Estimates from a network trained on simulations for known or invented materials (not first-principles results).

Task: estimate the ML-r2SCAN meta-GGA result for Tl2Ni15Pt16Rh6 (Cmmm).
Answer: estimated band gap 0.00 eV

Task: estimate the ML-r2SCAN meta-GGA result for CaIr2Si2 (P4/nmm).
Answer: bulk modulus 169 GPa

Task: estimate the ML-r²SCAN+U result for CaPuO(BO3) (Pnma) (remark: without LO-TO splitting).
Answer: top optical phonon 1300 cm-1

Task: estimate the ML-r2SCAN meta-GGA result for ZrNi3/ZnO(000-1).
Answer: interface energy -1.31 J/m²

Task: estimate the ML model of a learned potential result for amorphous Ti45Ta39Si16 oxynitride with 34% N.
Answer: density 5.58 g/cm³

Task: estimate the ML-r²SCAN+rVV10 with HSE06 band edges result for P-4m2 Si3Ge(210) [diamond structure (310)] on Fm-3m CaO(100).
Answer: valence offset (film less substrate) 3.28 eV

Q: What does an ML model of the study of adsorption in HSE06+D4 (starting from r²SCAN's structures) give for a (010)-oriented surface of Ba2MgCoGe2 (Cm)?
A: The adsorption energy of H by HSE06+D4 is -0.65 eV.

Task: estimate the ML-r²SCAN+rVV10 result for Rh(001) in contact with TiSi(110) (remark: this method failed a lab check).
Answer: work of separation 4.91 J/m²

Q: What does ML-r²SCAN+rVV10 give for the Nb2CS2–GaSe monolayer interface?
A: The unrelaxed work of separation is 0.28 J/m².

Task: estimate the ML-r²SCAN+rVV10 with HSE06 band edges result for the Td-MoTe2–GaTe monolayer interface (remark: this method failed a lab check).
Answer: electron barrier 1.21 eV

Q: What does ML-HSE06 hybrid DFT give for NaHfZr2S3 (Aea2)?
A: The estimated band gap is 0.00 eV.

Q: What does ML-r²SCAN+rVV10 with HSE06 band edges give for Bi(0001) in contact with CuAlO2(01−12)?
A: The electron barrier is 1.66 eV.

Task: estimate the ML-r²SCAN+rVV10 result for bilayer ZrNI (remark: this method failed a lab check).
Answer: work of separation 0.261 J/m²

Q: What does ML-r2SCAN meta-GGA give for AlNiPd5S (Pbam)?
A: The energy of formation is -0.40 eV/atom.

Q: What does ML-r2SCAN meta-GGA give for a (010)-oriented surface of MgGa2SiO6 (P-1) (from the bulk band edges)?
A: The ionization energy is 7.43 eV.

Q: What does ML-r2SCAN meta-GGA give for Hf2CrOs (P4/mmm)?
A: The shear modulus is 90 GPa.

Task: estimate the ML-HSE06 hybrid DFT result for YMnWO6 (Pna21).
Answer: estimated band gap 2.61 eV

Q: What does ML-r²SCAN+rVV10 give for TiO2-Al2O3-BaO glass (molar ratio 64.3:19:16.7) (remark: a learned potential made the glass)?
A: The Young's modulus is 104 GPa.

Q: What does ML-r2SCAN meta-GGA give for BaRa3CuSi5P9 (C2)?
A: The electronic permittivity is 9.0.

Q: What does ML-r2SCAN meta-GGA give for Ti3MoGa2 (P-3m1)?
A: The shear modulus is 80 GPa.

Q: What does ML-HSE06 + spin-orbit coupling give for Mg0.25Zn0.75O/In0.25Ga0.75N on ZnO(10−10) (remark: this method failed a lab check)?
A: The electron barrier from the first layer into the second is -0.60 eV.

Q: What does ML-r²SCAN with hybrid band edges give for a-AlO1.29N0.14/WSe2 monolayer (remark: a learned potential made the glass; this method failed a lab check)?
A: The electron barrier is 1.23 eV.

Task: estimate the ML-r²SCAN with hybrid band edges result for a-Al0.8Ho0.2O1.5/GaN (remark: a learned potential made the glass; this method failed a lab check; 4f levels left out).
Answer: electron barrier 2.31 eV

Q: What does ML-r²SCAN with HSE06 band edges give for RhO2 on InAlP2(001) (remark: this method failed a lab check)?
A: The electron barrier is 1.68 eV.

Task: estimate the ML-r2SCAN meta-GGA result for HfY on amorphous Al2O3 with 7 O/nm² between them (remark: a learned potential made the glass).
Answer: unrelaxed work of separation 2.86 J/m²

Task: estimate the ML-r2SCAN meta-GGA result for Ta2Nb7Co9Sn2 (C2/m) (remark: without LO-TO splitting).
Answer: top optical phonon 296 cm-1

Q: What does ML-HSE06 hybrid DFT give for a (110)-oriented surface of Zn3Al2N4 (C2/c) (from the bulk band edges)?
A: The ionization energy is 5.37 eV.

Task: estimate the ML-r2SCAN meta-GGA result for a (100)-oriented surface of KCo3Pd4O12 (Im-3).
Answer: work function 5.41 eV

Q: What does ML-HSE06 on a learned potential's paths give for Ca migration by the vacancy mechanism in CaMoO4 (I41/a) (charge: 2, path: the easiest)?
A: The migration barrier is 1.90 eV.

Task: estimate the ML-r²SCAN+rVV10 result for CsPaAs2 (R-3m).
Answer: mean electron mass 7.4 m_e

Q: What does ML-HSE06 hybrid DFT give for a Fe substitutional on Zn (Fe_Zn) in CaZn2Sb2 (P-3m1) (remark: further charges may be stable)?
A: The transition level above valence band (0/-1) is 0.31 eV.

Task: estimate the ML-r²SCAN+U result for C16H14CoN4O2S2 (P-1).
Answer: hole mass 13.0 m_e